Estimates for ideal, clean interfaces

P4/mcc TaTe4(100) on P21/m HfTe3(001)
functional: estimated r²SCAN+rVV10
work of separation (WoS): 0.3 J/m²

cubic YMg (110) on top of cubic ZrRu (100)
functional: estimated r²SCAN+rVV10
work of separation (WoS): 4.4 J/m²

pyrite CoS2 (100) on top of rhombohedral La2GeI2 (0001)
functional: estimated r²SCAN+rVV10
remark: this method failed a lab check: work of separation
work of separation (WoS): 0.3 J/m²

orthorhombic IrGe (011) on top of orthorhombic YAlO3 (001)
functional: estimated r²SCAN+rVV10
remark: this method failed a lab check: work of separation
work of separation (WoS): 1.3 J/m²

fergusonite GdNbO4 (010) on top of rhombohedral NaHF2 (01-12)
functional: estimated r²SCAN+rVV10
work of separation (WoS): 0.6 J/m²

Mo (110) coating on NiGe (210) (MnP type)
functional: estimated r²SCAN+rVV10
remark: this method has passed no lab check, and failed one on pairs that react
interfacial cleavage energy: 3.5 J/m²

hexagonal AuSn (10-10) on top of WC-type MoP (10-11)
functional: estimated r²SCAN+rVV10
work of separation (WoS): 2.1 J/m²

orthorhombic TiGe2 (010) on top of fcc Rh (100)
functional: estimated r²SCAN+rVV10
work of separation (WoS): 4.2 J/m²

cubic Fe (110) on top of orthorhombic YGe (001)
functional: estimated r²SCAN+rVV10
work of separation (WoS): 2.6 J/m²

P-62m TaN(10-10) on Pm-3m ScAl3(111)
functional: estimated r²SCAN+rVV10
work of separation (WoS): 4.2 J/m²

cubic Nb3Sn (111) on top of tetragonal MoSi2 (110)
functional: estimated r²SCAN+rVV10
work of separation (WoS): 3.8 J/m²

cubic CrN (100) on top of tetragonal SrS2 (112)
functional: estimated r²SCAN+rVV10
work of separation (WoS): 1.2 J/m²

pyrochlore Bi2Ir2O7 (100) on top of tetragonal SrMoO4 (112)
functional: estimated r²SCAN+rVV10
remark: this method failed a lab check: work of separation
work of separation (WoS): 0.8 J/m²

Os (0001) coating on MgWO4 (−111) (wolframite type)
functional: estimated r²SCAN+rVV10
remark: this method failed a lab check: a work of adhesion's change between two substrates
interfacial cleavage energy: 1.4 J/m²

P4/mmm CuAu(110) on Fm-3m NdSe(100)
functional: estimated r²SCAN+rVV10
work of separation (WoS): 1.8 J/m²

tetragonal Cr5B3 (001) on top of A15 Nb3Te (100)
functional: estimated r²SCAN+rVV10
work of separation (WoS): 5 J/m²

cubic SiC2N4 (111) on top of cubic HfO2 (111)
functional: estimated r²SCAN+rVV10
work of separation (WoS): 1.3 J/m²

L10 NbIr (110) on top of tetragonal TiH2 (112)
functional: estimated r²SCAN+rVV10
work of separation (WoS): 3.3 J/m²

tetragonal WSi2 (001) on top of C15 HfMo2 (110)
functional: estimated r²SCAN+rVV10
work of separation (WoS): 4.9 J/m²

Fm-3m VH2(111) on Fd-3m YNi2(110)
functional: estimated r²SCAN+rVV10
work of separation (WoS): 3 J/m²

half-Heusler ZrCoBi (110) on top of PuBr3-type DyCl3 (021)
functional: estimated r²SCAN+rVV10
work of separation (WoS): 0.9 J/m²

rhombohedral RbIO3 (11-20) on top of orthorhombic LiC (011)
functional: estimated r²SCAN+rVV10
work of separation (WoS): 0.6 J/m²

hexagonal Pt2Ge (10-10) on top of cubic SrHg (110)
functional: estimated r²SCAN+rVV10
work of separation (WoS): 2.5 J/m²

I41md NbAs(001) on C2/m Sc2Si2O7(010)
functional: estimated r²SCAN+rVV10
remark: this method failed a lab check: work of separation
work of separation (WoS): 1.8 J/m²